Estimates, from a fitted model

For each compound: ML-estimated P-wave velocity [km/s]; ML-estimated melting point [K]; ML-estimated room-temperature thermal conductivity [W/(m K)]; ML-estimated enthalpy of formation ΔH_f [eV/at.]
CaFeAs (calcium iron arsenide) is 4.81 1600 3.59 -0.73
Cu0.34Ag0.66InTe2 (copper silver indium telluride) is 3.30 1000 1.42 -0.30
Bi6CaTe2O16 is 3.91 1300 1.05 -1.45
Zr1.12Ir0.735Pt0.245Sb0.9 is 4.68 2000 5.8 -1.04
RbSbS3 is 2.88 740 1.04 -0.67
Lu0.2Yb0.8 intermetallic is 2.08 1100 1.44 -0.05
CsLaFe4As4 (P4/mmm) is 4.11 1500 2.16 -0.55
Ca2O6RuYb is 6.4 2000 3.10 -2.73
La3Y13O24 (lanthanum yttrium oxide) (#5) is 6.6 2500 5.3 -3.90
SO2Cl2 is 2.66 230 1.57 -0.84
Ba0.42Ni4Sb11Sn is 4.21 1100 12.9 -0.23
Ti2BI is 5.5 1800 17.3 -0.86
MgTiSb2Pt2 is 4.36 1400 3.28 -0.85
RbDyZnTe3 (rubidium dysprosium zinc telluride) is 2.72 1400 0.90 -1.22
CuSrSeO is 4.30 1300 1.98 -1.63
TeS2 is 3.00 570 1.79 0.00
Bi2BS2 is 2.75 880 1.43 -0.28
Mn1.071Zn0.0085Cd0.0005Ag0.02Te is 3.57 1300 2.06 -0.53
TaCrSb (tantalum chromium antimonide) is 4.52 1700 8.0 -0.12
Dy0.6Y0.4 intermetallic is 3.30 1600 9.1 -0.07
Cd2ZnSb2 (cadmium zinc antimonide) is 3.20 770 1.16 -0.09
Na3ICl6 is 2.96 540 0.65 -1.35
Tl2Cr2Bi2Se7 (thallium chromium bismuth selenide) is 3.01 1100 0.60 -0.52
OsC4NO4 is 3.99 730 5.6 -0.59
Ni2N (nickel nitride) is 6.1 1300 23.6 0.06
Cu2HgBiSe4 is 3.25 910 0.93 -0.28
Nb2O (niobium oxide) is 6.7 2200 25.0 -1.45
SnO0.7S0.3 is 3.37 1100 2.52 -1.17
CoSbO is 5.6 1400 6.3 -0.91
GaLa6BSO15 is 5.4 2000 1.90 -3.28
BaMg2As2 (barium magnesium arsenide) (#164) is 4.69 1800 4.95 -1.09
MnSbSN is 4.24 1100 3.19 -0.38